Estimates for ideal, clean interfaces

{"compound": "HoTl(110)/ThIr5(0001) interface", "method": "estimated r²SCAN+rVV10", "work of separation [J/m²]": 4.25}
{"compound": "V3B4(001)/Cs2S3(110) interface", "method": "estimated r²SCAN+rVV10", "remark": "this method failed a lab check: work of separation", "work of separation [J/m²]": 1.24}
{"compound": "K2SiF6(111)/Si2N2O(100) interface", "method": "estimated r²SCAN+rVV10", "work of separation [J/m²]": 0.21}
{"compound": "Ca(111)/SrZrN2(10-14) interface", "method": "estimated r²SCAN+rVV10", "remark": "this method failed a lab check: work of separation", "work of separation [J/m²]": 0.78}
{"compound": "LuS(100)/PrMg(100) interface", "method": "estimated r²SCAN+rVV10", "work of separation [J/m²]": 1.83}
{"compound": "LaSe(100)/A15 W(100) interface", "method": "estimated r²SCAN+rVV10", "work of separation [J/m²]": 2.25}
{"compound": "P-3m1 Ni2In3(10-10) on P4/nmm AcOCl(001)", "method": "estimated r²SCAN+rVV10", "remark": "this method failed a lab check: work of separation", "work of separation [J/m²]": 0.36}
{"compound": "Fm-3m Al(100) on P-3m1 ThCu2P2(0001)", "method": "estimated r²SCAN+rVV10", "remark": "this method failed a lab check: work of separation", "work of separation [J/m²]": 1.46}
{"compound": "TiIr3(100)/BaI2(100) interface", "method": "estimated r²SCAN+rVV10", "remark": "this method failed a lab check: work of separation", "work of separation [J/m²]": 0.99}
{"compound": "AlGaAs2(100) [zincblende (110)]/cubic C(100) interface", "method": "estimated r²SCAN+rVV10", "work of separation [J/m²]": 3.12}
{"compound": "Al(110)/MgAu(110) interface", "method": "estimated r²SCAN+rVV10", "work of separation [J/m²]": 1.76}
{"compound": "Bi2Ir2O7(100)/t-HfO2(001) interface", "method": "estimated r²SCAN+rVV10", "remark": "this method failed a lab check: work of separation", "work of separation [J/m²]": 1.24}
{"compound": "Pt3Ge2(100)/Ru7B3(10-10) interface", "method": "estimated r²SCAN+rVV10", "work of separation [J/m²]": 3.65}
{"compound": "P21212 Pd7Se4(010) on P63/mcm Nb5N6(10-10)", "method": "estimated r²SCAN+rVV10", "work of separation [J/m²]": 2.85}
{"compound": "YSb(100)/TlBiS2(01-12) interface", "method": "estimated r²SCAN+rVV10", "remark": "this method failed a lab check: work of separation", "work of separation [J/m²]": 0.64}
{"compound": "BeO(11-20)/LiF(100) interface", "method": "estimated r²SCAN+rVV10", "work of separation [J/m²]": 0.38}
{"compound": "tetragonal MoO2(001)/Co2MnGe(111) interface", "method": "estimated r²SCAN+rVV10", "work of separation [J/m²]": 2.6}
{"compound": "P4/mmm FePt(001) on Fd-3m SrPd2(110)", "method": "estimated r²SCAN+rVV10", "work of separation [J/m²]": 3.19}
{"compound": "P63/mcm Hf5Ge3(0001) on P-3m1 SrMg2Sb2(0001)", "method": "estimated r²SCAN+rVV10", "remark": "this method failed a lab check: work of separation", "work of separation [J/m²]": 2.26}
{"compound": "YCu5(10-10)/ZrIr3(100) interface", "method": "estimated r²SCAN+rVV10", "work of separation [J/m²]": 4.6}
{"compound": "BaTe3(100)/RbHoO2(0001) interface", "method": "estimated r²SCAN+rVV10", "work of separation [J/m²]": 0.37}
{"compound": "Hf2Te(001)/Sm(0001) interface", "method": "estimated r²SCAN+rVV10", "work of separation [J/m²]": 1.81}
{"compound": "PtTe2(0001)/NdS(100) interface", "method": "estimated r²SCAN+rVV10", "work of separation [J/m²]": 0.84}
{"compound": "RuAl(110) in contact with Al-terminated 211 MAX-type Nb2AlC(0001)", "method": "estimated r²SCAN+rVV10", "remark": "this method has passed no lab check, and failed one on pairs that react", "work of separation [J/m²]": 4.25}